Predictions of a model fitted to DFT for materials that may not exist (not calculations)

La2Al2Ga3Bi3C5O25 [P-1, no. 2] by ML-r2SCAN+rVV10 shifted to the HSE06 gap → long-wavelength index of refraction 1.94
CdTiO3 [Pnma] by ML-r2SCAN shifted to the HSE06 gap → long-wavelength index of refraction 2.37
magnesium thorium bromide (MgThBr6) [Pmma, no. 51] by ML-r2SCAN+rVV10 shifted to the HSE06 gap → long-wavelength index of refraction 1.97
SrPaHSnO6 [P2_1/c, no. 14] by ML-r2SCAN shifted to the HSE06 gap → long-wavelength index of refraction 1.88
Ca6Zn18At3IO44 [R3m, no. 160] by ML-r2SCAN+U shifted to the HSE06 gap → long-wavelength index of refraction 2.02
Pb2MgO2IF [Cm, no. 8] by ML-r2SCAN shifted to the HSE06 gap+SOC → long-wavelength index of refraction 2.25
SrCr2H3F12 [Cc, no. 9] by ML-r2SCAN+U shifted to the HSE06 gap → long-wavelength index of refraction 1.509
Mn3TiSb2(TaO4)6 [P1, no. 1] by ML-r2SCAN+U shifted to the HSE06 gap → long-wavelength index of refraction 2.19
C13H9AuN2O6 [Pc, no. 7] by ML-r2SCAN+rVV10 shifted to the HSE06 gap → long-wavelength index of refraction 1.89
iron yttrium molybdenum oxide (Fe2YMoO6) [C2/m, no. 12] by ML-r2SCAN+U shifted to the HSE06 gap → long-wavelength index of refraction 2.32
Si3N4 [P31c, no. 159] by ML-r2SCAN+rVV10 shifted to the HSE06 gap → long-wavelength index of refraction 1.96
C10H12ClVO2 [P-1, no. 2] by ML-r2SCAN+rVV10 shifted to the HSE06 gap → long-wavelength index of refraction 1.82